silver magnesium bromide Ag2MgBr4 in I-42m, tetragonal by ML-r2SCAN+rVV10 -> E_form -0.90 eV atom⁻¹
tantalum tungsten oxide Ta2W2O11 in C2, monoclinic by ML-r²SCAN -> E_form -2.64 eV atom⁻¹
K7Gd8AsSe18 in C2/m by ML-r2SCAN+rVV10 -> E_form -1.74 eV atom⁻¹
Bi8Ga14TiTcO36 in P2, monoclinic by ML-r2SCANh -> E_form -1.83 eV atom⁻¹
lanthanum platinum boride LaPt2B2 in C2/c, monoclinic by ML-r²SCAN -> E_form -0.81 eV atom⁻¹
Y5Ir2 intermetallic in P-4m2, tetragonal by ML-r²SCAN -> E_form -0.66 eV atom⁻¹
Ca3LaNi2 intermetallic in Pmn2_1, orthorhombic by ML-r2SCAN+rVV10 -> E_form -0.04 eV atom⁻¹
K7SmIrTa7O24 in P1, triclinic by ML-r²SCAN -> E_form -2.81 eV atom⁻¹